Neural-network predictions for known or invented materials.

Calculations on SrTiO3/Ba0.5Ca0.5Hf0.75Ge0.25O3, pseudomorphic on KTaO3(001) with an ML model of a dielectric-dependent hybrid with spin–orbit coupling (remark: this method failed a lab check) yield an electron barrier from the first layer into the second of 2.3 eV. With ML-r2SCAN on a learned potential's paths, we obtain for O vacancy hopping in Li2MnWO6 (P21/c, No. 14) (ion charge: -2, path: the easiest) a migration barrier of 1.1 eV. Calculations on BaIn2O4 (P3121) with ML-HSE yield an electronic permittivity of 3.6. With ML-r²SCAN, we obtain for Sb3Be on a ZrO2 substrate (remark: a learned potential made the glass; this method failed a lab check) an effective work function of 4.0 eV. With ML-r2SCAN+D3, we obtain for amorphous Sb48Al18Se34 (remark: a learned potential made the glass) a formation energy of -0.3 eV/atom. Calculations on monoclinic Ta6S(001) on a hexagonal Zr5Si3(10-10) substrate with ML-r2SCAN+rVV10 (remark: this method failed a lab check) yield a work of separation of 4.4 J/m². Calculations on amorphous Si86Sc14 oxynitride with 18% N with ML-r²SCAN (remark: a learned potential made the glass) yield an estimated gap with tail states of 3.5 eV. With ML-r²SCAN, we obtain for amorphous 75HfO2–16.9Y2O3–5Ta2O5–3.1La2O3 (mol%) (remark: a learned potential made the glass) a static dielectric constant of 20. With ML-r²SCAN, we obtain for the Sc4Ir7P6(111) surface (Im-3m, No. 229) a surface energy of 1.4 J/m². With ML-r²SCAN, we obtain for the (100) surface of MgPd6In5 (Pm) a work function of 4.4 eV. Calculations on a cubic AuZn(110) contact to cubic Rb2PbCl6(111) with ML-r2SCAN+rVV10 with HSE06 band edges (remark: this method failed a lab check) yield an electron barrier of -0.1 eV. Calculations on amorphous 42.9HfO2–34.4ZrO2–16Y2O3–6.7Sc2O3 (mol%) with ML-r2SCAN with HSE06's shift (remark: a learned potential made the glass; this method failed a lab check) yield an estimated Tauc gap of 5.3 eV.